{"compound": "β-Ga1.75In0.25O3–β-AlGa0.75In0.25O3 heterointerface, strained to β-Ga2O3 (010)", "method": "an ML model of a dielectric-dependent hybrid + spin-orbit coupling", "remark": "this method failed a lab check", "hole barrier from the first layer into the second [eV]": 0.0}
{"compound": "BaSr3Ti4O12", "space_group": "I4mm", "system": "Ni on Ti's site", "method": "an ML model of the study of a defect (r²SCAN, against HSE06's band edges, with one trapped carrier's self-interaction removed)", "remark": "further charges may be stable", "defect's formation energy in mid-gap, under the growth that favours it [eV]": 0.2}
{"compound": "orthorhombic Pt5Al3(310) surface", "space_group": "Cmmm, No. 65", "method": "ML-r2SCAN", "work function [eV]": 5.0}
{"compound": "orthorhombic PrRhSi2(010) surface", "space_group": "Cmcm, No. 63", "method": "ML-r2SCAN", "work function [eV]": 4.5}
{"compound": "P-3m1 ZrTe2(0001) on Pna21 ZnGeN2(010)", "method": "ML-r²SCAN+rVV10 with HSE06 band edges", "remark": "this method failed a lab check", "electron barrier [eV]": 1.7}
{"compound": "rhombohedral ZnGa4Sb4S", "space_group": "R3m, No. 160", "method": "ML-r²SCAN+rVV10", "remark": "without LO-TO splitting", "top optical phonon [cm-1]": 323}
{"compound": "orthorhombic CsSr4YAs4", "space_group": "Pmc21, No. 26", "method": "ML-r2SCAN", "hole mass [m_e]": 1.2}
{"compound": "triclinic La2YTl3Ga3SbO13", "space_group": "P-1, No. 2", "method": "ML-r2SCAN", "bulk modulus [GPa]": 73}
{"compound": "orthorhombic K2Se5(001) surface", "space_group": "P212121, No. 19", "system": "from the bulk band edges", "method": "ML-r²SCAN+rVV10", "ionization energy [eV]": 4.5}
{"compound": "monoclinic SiO(O2)", "space_group": "C2/c, No. 15", "method": "ML-r2SCAN", "energy of formation [eV/atom]": -2.2}
{"compound": "NiLa2O4", "space_group": "Pnma", "system": "neutral O vacancy, O-rich", "method": "ML-r2SCAN", "defect formation energy [eV]": 4.6}
{"compound": "triclinic Pr2P2N7", "space_group": "P1, No. 1", "method": "ML-r²SCAN+U and HSE06", "static permittivity": 15}